- monolayer α-In2Se3 (tetrahedral In down) on Mo(111): ML-r2SCAN+rVV10 with HSE06 band edges (remark: this method failed a lab check) electron barrier 0.39 eV
- NiSi₂(110)/1L-SnSe₂ contact: ML-r2SCAN+rVV10 with HSE06 band edges (remark: this method failed a lab check) electron barrier 0.12 eV
- Re(0001)/1L-MoS₂ contact: ML-r2SCAN+rVV10 with HSE06 band edges (remark: this method failed a lab check) electron barrier 0.60 eV
- WSi₂(110)/1L-PtTe₂ contact: ML-r2SCAN+rVV10 with HSE06 band edges (remark: this method failed a lab check) electron barrier 0.83 eV
- monolayer BiOCl on AuAl2(111): ML-r2SCAN+rVV10 with HSE06 band edges (remark: this method failed a lab check) electron barrier -0.37 eV
- Sc(0001)/1L-GaS contact: ML-r2SCAN+rVV10 with HSE06 band edges (remark: this method failed a lab check) electron barrier 1.62 eV
- monolayer SnS on PtTe2: ML-r2SCAN+rVV10 with HSE06 band edges (remark: this method failed a lab check) electron barrier 1.15 eV
- Al(111)/1L-α-In₂Se₃ (tetrahedral In down) contact: ML-r2SCAN+rVV10 with HSE06 band edges (remark: this method failed a lab check) electron barrier 0.22 eV
- monolayer PtTe2 on ZrTe2: ML-r2SCAN+rVV10 with HSE06 band edges (remark: this method failed a lab check) electron barrier 0.88 eV
- monolayer GaSe on PtTe: ML-r2SCAN+rVV10 with HSE06 band edges (remark: this method failed a lab check) electron barrier 1.36 eV
- CoSi₂(110)/1L-SnSe₂ contact: ML-r2SCAN+rVV10 with HSE06 band edges (remark: this method failed a lab check) electron barrier 0.29 eV
- WSi₂(110)/1L-Bi₂Se₃ contact: ML-r2SCAN+rVV10 with HSE06 band edges (remark: this method failed a lab check) electron barrier -0.74 eV
- monolayer GeS on Cd(0001): ML-r2SCAN+rVV10 with HSE06 band edges (remark: this method failed a lab check) electron barrier 0.75 eV
- Pd(111)/1L-PtTe₂ contact: ML-r2SCAN+rVV10 with HSE06 band edges (remark: this method failed a lab check) electron barrier 1.03 eV
- NbSe₂/1L-GeS contact: ML-r2SCAN+rVV10 with HSE06 band edges (remark: this method failed a lab check) electron barrier 2.14 eV
- Sb(01-12)/1L-BiOCl contact: ML-r2SCAN+rVV10 with HSE06 band edges (remark: this method failed a lab check) electron barrier -0.17 eV
- TiS₂/1L-h-BN contact: ML-r2SCAN+rVV10 with HSE06 band edges (remark: this method failed a lab check) electron barrier 3.99 eV
- monolayer phosphorene on graphite: ML-r2SCAN+rVV10 with HSE06 band edges (remark: this method failed a lab check) electron barrier 0.74 eV
- Cu₃Au(111)/1L-MoSSe (Se side down) contact: ML-r2SCAN+rVV10 with HSE06 band edges (remark: this method failed a lab check) electron barrier 0.76 eV
- CoSi₂(110)/1L-SnS₂ contact: ML-r2SCAN+rVV10 with HSE06 band edges (remark: this method failed a lab check) electron barrier 0.58 eV
- monolayer SnO on Ir(110): ML-r2SCAN+rVV10 with HSE06 band edges (remark: this method failed a lab check) electron barrier 2.10 eV
- Co(0001)/1L-MoS₂ contact: ML-r2SCAN+rVV10 with HSE06 band edges (remark: this method failed a lab check) electron barrier 0.68 eV
- Pd(111)/1L-Bi₂Te₃ contact: ML-r2SCAN+rVV10 with HSE06 band edges (remark: this method failed a lab check) electron barrier -0.41 eV
- monolayer MoTe2 on HfN(100): ML-r2SCAN+rVV10 with HSE06 band edges (remark: this method failed a lab check) electron barrier 0.50 eV
- Mg(10-10)/1L-PbI₂ contact: ML-r2SCAN+rVV10 with HSE06 band edges (remark: this method failed a lab check) electron barrier -0.40 eV
- ZrSiTe/1L-BiOCl contact: ML-r2SCAN+rVV10 with HSE06 band edges (remark: this method failed a lab check) electron barrier 0.21 eV
- Ti₃C₂Cl₂/1L-ZrS₂ contact: ML-r2SCAN+rVV10 with HSE06 band edges (remark: this method failed a lab check) electron barrier 0.25 eV
- Tl(0001)/1L-BiOCl contact: ML-r2SCAN+rVV10 with HSE06 band edges (remark: this method failed a lab check) electron barrier -0.42 eV
- TiTe₂/1L-Sb₂Te₃ contact: ML-r2SCAN+rVV10 with HSE06 band edges (remark: this method failed a lab check) electron barrier 0.39 eV
- monolayer PbI2 on CoSi2(110): ML-r2SCAN+rVV10 with HSE06 band edges (remark: this method failed a lab check) electron barrier 0.50 eV
- VS₂/1L-PdS₂ contact: ML-r2SCAN+rVV10 with HSE06 band edges (remark: this method failed a lab check) electron barrier 1.44 eV
- Ir(100)/1L-PdSe₂ contact: ML-r2SCAN+rVV10 with HSE06 band edges (remark: this method failed a lab check) electron barrier 1.02 eV